Estimates, from a fitted model

# ML-estimated energy gap [electron volts]; ML-estimated Debye temperature [kelvins]; ML-estimated volume per atom [Å³]; ML-estimated high-frequency relative permittivity; ML-estimated modulus of rigidity [gigapascals]
K3AlTa2Se11 1.7 160 28.1 5.6 10.2
Ho2Te3MoO12 3.2 311 13.95 4.63 36.4
Ca3Bi2Se6 0.9 219 27.5 10.7 24.5
AgCe2KSe4 (Cmcm, no. 63) 1.6 192 28.2 5.7 19.0
SmV2RuO8 1.4 389 13.44 4.84 41.8
Al0.76In0.24P 2.4 441 21.6 7.7 43.6
KCrAsO5 1.6 385 14.35 3.31 29.9
K1.25Bi7.0325Sb0.2175Pb3.5Se15 0.48 167 28.8 18.0 18.9
SiPbIn2Se6 1.8 178 26.8 8.1 15.9
Bi2Te0.94Se2.06 0.24 175 30.0 25.6 20.2
KHg2Br5 3.1 108 32.8 3.80 6.3
FeMn1.9O3.88S0.12 2.0 472 11.32 4.93 48.0
CoNbS0.08O3.92 2.4 489 11.70 4.77 62
NaC5H5O5N2 3.4 328 10.06 2.77 10.1
AgErS2 2.5 223 22.2 6.3 24.5
Rb3Hg2I7 2.8 92.3 44.4 3.85 5.1